Properties predicted by machine learning for real and hypothetical materials (not simulated directly)

## Cs2K3Pa5N10 in R3m
ML-r2SCAN results
hole mass (along c): 4.4 m_e

## ScS2AtO8 in C2/m
ML-r2SCAN results
distance to the next valence band: 0.462 eV

## BaHfGe2O7 in C2
ML-r2SCAN results
vibrational free energy (1000 K): -228 meV/atom

## palladium hafnium oxide PdHf2O6 in C2/c
ML-r2SCAN results
elastic constant (C66): 71.5 GPa

## calcium rhodium tin phosphide CaRh2SnP in P4/nmm
ML-r2SCAN results
elastic constant (C66): 52.6 GPa

## CsSb3S2 in C2/m
ML-HSE06 results
reflectance below the gap: 0.219

## LuAgSeO3 in C2/m
ML-r2SCAN results
estimated gap slope with log volume: 0.69 eV

## SrNiAs2RhO8 in P4mm
ML-r2SCAN results
strongest infrared line's intensity: 1706 km/mol

## Sr4CaAg8 intermetallic in C2
ML-r2SCAN results
elastic constant (C13): 28 GPa

## LiMgZnAlS4 in P-1, for T = 300 K
ML-r²SCAN+rVV10 results
frequency below which heat is carried (90%): 116 cm-1

## lead magnesium tungsten oxide PbMg2WO6 in P-3
ML-r²SCAN shifted to the HSE06 gap results
onset of direct absorption at 1 per μm: 4.25 eV

## Y3GaSe6 in C2/m
ML-r2SCAN results
estimated least direct gap: 1.61 eV

## YFe3(BO3)4 in P3_121
ML-r²SCAN+U results
Debye temperature of the mean phonon frequency: 1018 K

## silver magnesium thallium selenide AgMgTlSe3 in Cm
ML-HSE06 results
estimated least direct gap: 0.72 eV

## NaB(OH)4 in Pbca
ML-r2SCAN results
vibrational free energy (298 K): 166 meV/atom

## zirconium cobalt silicide Zr3Co3Si in C2/m
ML-r2SCAN results
states at Fermi level: 0.70 per eV per atom

## potassium lithium lanthanum phosphide KLi2LaP2 in P-3m1
ML-r2SCAN results
electron mass (in the ab plane): 0.61 m_e

## Ba2PbP3O7 in Pmmm, for T = 300 K
ML-r²SCAN+U results
lattice thermal conductivity (c): 1.34 W/(m K)

## Sr2MgPt2 intermetallic in Immm
ML-r2SCAN results
elastic constant (C66): 36.7 GPa

## lithium vanadium oxide Li7VO6 in R3
ML-r2SCAN results
largest longitudinal e: 1.13 C/m²

## La2Fe3AuAs4 in P-4m2
ML-r2SCAN results
interband ε2 (1.5 eV): 19.6

## C17F15IO in P-1
ML-r²SCAN+SOC results
valence spin splitting: 0.00 meV

## Zr2CSe in R3m
ML-r2SCAN results
reflectance (450 nm): 35.7 %

## BaMgS2 in Pnma
ML-r²SCAN+rVV10 and r²SCAN results
mean longitudinal polar phonon: 32.7 meV